Properties predicted by machine learning for real and hypothetical materials (not calculations)

Calculations on the Pd2Si (11−21) (Fe2P structure)/Cu3Au (111) interface with ML-r2SCAN+rVV10 (remark: this method failed a lab check) yield a work of separation of 2.84 J m-2.
With ML-r²SCAN, we obtain for the (101) face of CaSi4 (space group P4/mbm) a work function of 3.93 eV.
Calculations on the (100) face of strontium gallate (space group Pnma) with ML-r²SCAN yield a specific surface energy of 1.10 J m-2.
With ML-r²SCAN, we obtain for Bi6Ti3TeO18 (space group P1) a mh of 4.9 m_e.
With ML-r²SCAN, we obtain for Rb6CoBi2 (space group P-62m) a shear modulus of 5.5 GPa.
With ML-DD-RSH-CAM, we obtain for a Fe substitutional on As in MgAs4 (space group P4_12_12) (remark: further charges may be stable) a (0/−1) level relative to the valence band maximum of 0.62 eV.
Calculations on a Gd substitutional on La in LaCuS2 (space group P2_1/c) (in the growth limit that most favours this defect) with ML-r2SCAN with HSE06 band edges (remark: further charges may be stable) yield an E_form (EF at midgap) of -0.02 eV.
Calculations on Si migration by the interstitial mechanism in K2Na3SiP3 (space group Pnma) (charge: 3, path: the easiest) with ML-HSE06 on a learned potential's paths yield an activation energy for migration of 0.69 eV.
Calculations on Ba3GaN3 (space group P2_1/c) (temperature: 300) with ML-r²SCAN yield an isotropic average of the lattice thermal conductivity tensor at 300 K without isotopic disorder (phonon Boltzmann equation, r2SCAN meta-GGA) of 1.15 W/m·K.
Calculations on LaHgSn2As2 (space group P-3m1) with ML-r2SCAN+rVV10 yield a formation energy of -0.50 eV per atom.
With ML-HSE, we obtain for the (111) face of BaMg2(CO3)2F2 (space group Cmcm) (from the bulk band edges) an ionization potential (IP) of 7.72 eV.
With ML-HSE, we obtain for the (2-1-11) face of TiSn7O16 (space group P3) (from the bulk band edges) an ionization potential (IP) of 8.87 eV.
With ML-HSE06 + SOC, we obtain for the AlGaSb (62.5% Al)–AlAsSb (68.75% Sb) heterointerface grown on AlSb(001) (remark: this method failed a lab check) a conduction band discontinuity ΔEc (positive if higher in the second layer) of -0.24 eV.
Calculations on the LaScO3 (010) (orthorhombic perovskite structure)/Bi (0001) interface with ML-r2SCAN+rVV10 with HSE06 band edges yield an Ec − EF at the interface of 2.87 eV.
With ML-r2SCAN+rVV10 with HSE06 band edges, we obtain for PtGe2 (010) (Pnnm)/Bi4Te3 (10-11) (R-3m) (remark: this method failed a lab check) an Ec − EF at the interface of 0.09 eV.
With ML-r2SCAN on a learned potential's paths, we obtain for Sc migration by the interstitial mechanism in La2ScCrSe6 (space group P21/c) (charge: 1, path: the easiest) an activation energy for migration of 1.30 eV.
With ML-HSE, we obtain for an Al substitutional on Sn in BiSnSbO6 (space group P-31c) (remark: further charges may be stable) a (0/−1) level relative to the valence band maximum of 0.05 eV.
Calculations on Mg5WAg6 (space group Pmn21) with ML-r²SCAN yield a formation energy of -0.01 eV per atom.
Calculations on AgTa on an amorphous SiO2 substrate with ML-r²SCAN (remark: a learned potential made the glass; this method failed a lab check) yield an EWF of 3.86 eV.
Calculations on Ca3Ce2PuN6 (space group C2/m) with ML-r²SCAN yield an average electron effective mass of 12.5 m_e.
Calculations on HgBrCl (space group Pnma) with ML-r2SCAN+rVV10, averaged at 300 K yield a ⟨mh*⟩ of 2.13 m_e.
With ML-r²SCAN, we obtain for Nb61Al2Ge15C (space group Amm2) a plasma energy ħω_p of 2.56 eV.
Calculations on Sr3Er2Cu2PtO10 (space group C2/m) (T = 300 K) with ML-r²SCAN yield a lattice thermal conductivity κ_pure of isotopically pure material of 3.8 W/m·K.
With ML-r2SCAN+rVV10, we obtain for a-Si0.91Ba0.09O0.5N0.94 (remark: a learned potential made the glass) a gravimetric density of 3.16 g cm⁻³.
With ML-r²SCAN, we obtain for the (111) surface of Cu6Y2Hg (space group Immm) a work function of 3.75 eV.
With ML-GGA-PBEsol, we obtain for Bi2TiTeO8 (space group P-1) a static dielectric constant ε0 of 45.0.
With ML-r2SCAN+rVV10 with HSE06 band edges, we obtain for the LiZnN (110) (F-43m)/Nb2O5 (001) (C2/c) heterojunction a valence band discontinuity ΔEv (positive if higher in the film) of 2.76 eV.
Calculations on Al on Mg's site in MgZnSn2As4 (space group I-4) with ML-r2SCAN+rVV10 with HSE06 band edges (remark: further charges may be stable) yield a (+1/0) level relative to the valence band maximum of 0.96 eV.
With ML-GGA-PBEsol, we obtain for the (130) face of Ta15O13 (space group Immm) a work function of 3.74 eV.
Calculations on NiSb2 (010) (Pnnm)/BeSe (110) (F-43m) with ML-r2SCAN+rVV10 with HSE06 band edges (remark: this method failed a lab check) yield an Ec − EF at the interface of 1.74 eV.
Calculations on Tb3PrO6 (space group Im-3m) (temperature: 300) with ML-r²SCAN yield an isotropic average of the lattice thermal conductivity tensor at 300 K without isotopic disorder (phonon Boltzmann equation, r2SCAN meta-GGA) of 8.3 W/m·K.
Calculations on Ba6Co7F26 (space group Cm) with ML-r2SCAN+U yield a K0 of 66 GPa.